Surrogate-model predictions

Calculations on the barium stannate (110) [Pm-3m]/thallium iodide (111) [Cmcm] interface with ML-estimated r2SCAN+rVV10 yield an interface separation energy of 0.6 J m⁻².
With ML-estimated r2SCAN+rVV10, we obtain for Pm-3m ScPt3(111) on I4/mmm NbGa3(101) an interface separation energy of 3.64 J m⁻².
With ML-estimated r2SCAN+rVV10, we obtain for the YAG(110) [Ia-3d]/silver aluminum sulfide (101) [I-42d] interface an interface separation energy of 1.34 J m⁻².
With ML-estimated r2SCAN+rVV10, we obtain for the arsenic(0001) [R-3m]/zirconium(0001) [P63/mmc] interface an interface separation energy of 1.99 J m⁻².
Calculations on the chromium aluminum carbide (10-10) [P63/mmc]/Ba2ZnN2(110) [I4/mmm] interface with ML-estimated r2SCAN+rVV10 (remark: this method failed a lab check: work of separation) yield an interface separation energy of 1.55 J m⁻².
Calculations on the GST124(0001) [R-3m]/KPrS2(0001) [R-3m] interface with ML-estimated r2SCAN+rVV10 yield an interface separation energy of 0.3 J m⁻².
Calculations on the indium(101) [I4/mmm]/SrMg(100) [Pm-3m] interface with ML-estimated r2SCAN+rVV10 yield an interface separation energy of 1.48 J m⁻².
With ML-estimated r2SCAN+rVV10, we obtain for a lithium(110) coating on barium oxide (110) (rock salt structure) (remark: this method failed a lab check: a work of adhesion's change between two substrates) a work of interfacial separation per unit area of 1.22 J m⁻².
With ML-estimated r2SCAN+rVV10, we obtain for the Sc3InN(110) [Pm-3m]/Y5Ge3(10-10) [P63/mcm] interface an interface separation energy of 2.09 J m⁻².
Calculations on Fd-3m Ca2Ta2O7(100) on Fm-3m SrO(100) with ML-estimated r2SCAN+rVV10 yield an interface separation energy of 1.15 J m⁻².
Calculations on the titanium diantimonide (101) [I4/mcm]/silicon(100) [Fd-3m] interface with ML-estimated r2SCAN+rVV10 (remark: this method failed a lab check: work of separation) yield an interface separation energy of 1.52 J m⁻².
Calculations on the Y3Ge4(001) [Cmcm]/SrHg(110) [Pm-3m] interface with ML-estimated r2SCAN+rVV10 yield an interface separation energy of 1.39 J m⁻².
Calculations on C2/m TaTe2(20-1) on P21/c MoO2(010) with ML-estimated r2SCAN+rVV10 yield an interface separation energy of 0.38 J m⁻².
Calculations on the molybdenum diboride (10-11) [R-3m]/lithium iodide (100) [Fm-3m] interface with ML-estimated r2SCAN+rVV10 (remark: this method failed a lab check: work of separation) yield an interface separation energy of 0.85 J m⁻².
Calculations on the titanium nitride (100) [Fm-3m]/thallium indium diselenide (211) [I4/mcm] interface with ML-estimated r2SCAN+rVV10 (remark: this method failed a lab check: work of separation) yield an interface separation energy of 0.69 J m⁻².
Calculations on the FeAl6(100) [Cmcm]/iridium monosilicide (101) [Pnma] interface with ML-estimated r2SCAN+rVV10 yield an interface separation energy of 2.87 J m⁻².
Calculations on the iron(111) [Im-3m]/magnesium(0001) [P63/mmc] interface with ML-estimated r2SCAN+rVV10 yield an interface separation energy of 2.5 J m⁻².
With ML-estimated r2SCAN+rVV10, we obtain for the hafnium(10-11) [P63/mmc]/SrCaSn(001) [Pnma] interface (remark: this method failed a lab check: work of separation) an interface separation energy of 1.67 J m⁻².
Calculations on the AuSn(10-11) [P63/mmc]/ThRh3(110) [Pm-3m] interface with ML-estimated r2SCAN+rVV10 yield an interface separation energy of 3.52 J m⁻².
With ML-estimated r2SCAN+rVV10, we obtain for the CsCuO(100) [Cmcm]/boron(01-12) [R-3m] interface an interface separation energy of 1.66 J m⁻².
With ML-estimated r2SCAN+rVV10, we obtain for the SRO(010) [Pnma]/zirconium monogermanide (010) [Pnma] interface an interface separation energy of 3.43 J m⁻².
With ML-estimated r2SCAN+rVV10, we obtain for Ama2 Sr2GeSe4(010) on Pm-3m Sr3BiN(110) an interface separation energy of 1.23 J m⁻².
Calculations on the molybdenum dioxide (10-1) [P21/c]/aluminum nitride (0001)B [P63mc] interface with ML-estimated r2SCAN+rVV10 (remark: this method failed a lab check: work of separation) yield an interface separation energy of 1.94 J m⁻².
Calculations on the zirconium diselenide (0001) [P-3m1]/zinc sulfide (111)B [F-43m] interface with ML-estimated r2SCAN+rVV10 yield an interface separation energy of 0.35 J m⁻².
With ML-estimated r2SCAN+rVV10, we obtain for the cobalt disilicide (110) [Fm-3m]/ditungsten boride (001) [I4/mcm] interface an interface separation energy of 5 J m⁻².
Calculations on the PtCoO2(11-20) [R-3m]/Mo2GaC(10-12) [P63/mmc] interface with ML-estimated r2SCAN+rVV10 yield an interface separation energy of 2.82 J m⁻².
With ML-estimated r2SCAN+rVV10, we obtain for the CuAu3(100) [Pm-3m]/scandium monosulfide (100) [Fm-3m] interface an interface separation energy of 1.65 J m⁻².
Calculations on an osmium(0001) coating on Sr-terminated strontium hafnate (101) (orthorhombic perovskite structure) with ML-estimated r2SCAN+rVV10 (remark: this method failed a lab check: a work of adhesion's change between two substrates) yield a work of interfacial separation per unit area of 0.87 J m⁻².
With ML-estimated r2SCAN+rVV10, we obtain for Pnma IrSi(010) on R-3 MgPSe3(0001) (remark: this method failed a lab check: work of separation) an interface separation energy of 1.07 J m⁻².
Calculations on a thallium(0001) coating on sodium chloride (001) (rock salt structure) with ML-estimated r2SCAN+rVV10 (remark: this method failed a lab check: a work of adhesion's change between two substrates) yield a work of interfacial separation per unit area of 0.3 J m⁻².
With ML-estimated r2SCAN+rVV10, we obtain for the iron(111) [Im-3m]/Hf2N2S(01-11) [P-3m1] interface (remark: this method failed a lab check: work of separation) an interface separation energy of 1.8 J m⁻².
With ML-estimated r2SCAN+rVV10, we obtain for the nickel(100) [Fm-3m]/rhodium(III) oxide (001) [Pbcn] interface (remark: this method failed a lab check: work of separation) an interface separation energy of 3.3 J m⁻².